A fitted model's guesses for possibly hypothetical materials (not calculations)

We ran ML-r2SCAN with HSE06 band edges on the MoRh₃–SiGe(110) interface (remark: this method failed a lab check) and found that its n-type barrier height is 0.8 eV. When TiRu on GaSb(110) is calculated with ML-r2SCAN with HSE06 band edges (remark: this method failed a lab check), the n-type barrier height is 0.3 eV. We ran ML-r2SCAN+rVV10 on amorphous Si64Ga36 oxynitride with 15% N (remark: a learned potential made the glass) and found that its formation energy E_f is -2.3 eV atom⁻¹. When TiTeS in bilayer form is calculated with ML-r2SCAN+rVV10 (remark: this method failed a lab check), the interfacial work of separation is 0.32 J/m^2. We ran ML-DFT (r2SCAN) on the (011) surface of CaC2 (Immm) and found that its ionization energy is 4.8 eV. We ran ML-HSE06 on a learned potential's paths on Ti vacancy (V(Ti)) diffusion in TiPd₅Se (P4/mmm) (ion charge: 3, path: the easiest) and found that its E_m is 2.2 eV. We ran ML-r2SCAN+rVV10 on amorphous Si78Al14Ti8 oxide (remark: a learned potential made the glass) and found that its formation energy E_f is -3.0 eV atom⁻¹. We ran ML-r2SCAN+rVV10 on a-Y₀.₇₂Ti₀.₁₄Zr₀.₁₄O₁.₆₄ (remark: a learned potential made the glass) and found that its modulus of elasticity is 120 GPa. When CaCu₂(BO₃)₂ (I4/mcm) is calculated with ML-hybrid DFT (HSE06), the electronic part of the relative permittivity (ε_el) is 3.1. We ran ML-HSE06+SOC on MgS0.875Te0.125/Zn0.5625Cd0.1875Mg0.25S0.4375Se0.125Te0.4375 on InP(001) (remark: this method failed a lab check) and found that its CBO (Zn₀.₅₆₂₅Cd₀.₁₈₇₅Mg₀.₂₅S₀.₄₃₇₅Se₀.₁₂₅Te₀.₄₃₇₅ relative to MgS₀.₈₇₅Te₀.₁₂₅) is -0.5 eV. When a Ba₀.₅Pb₀.₅Hf₀.₇₅Ge₀.₂₅O₃/KTa₀.₇₅Nb₀.₂₅O₃ heterostructure grown on KTaO₃(001) is calculated with an ML model of a dielectric-dependent hybrid+SOC (remark: this method failed a lab check), the CBO (KTa₀.₇₅Nb₀.₂₅O₃ relative to Ba₀.₅Pb₀.₅Hf₀.₇₅Ge₀.₂₅O₃) is -1.4 eV. We ran ML-hybrid DFT (HSE06) on a-Si₀.₄₄Ti₀.₂₆La₀.₁₉Ga₀.₁₁O₁.₈₅ (remark: a learned potential made the glass) and found that its estimated energy gap including band tails is 4.7 eV.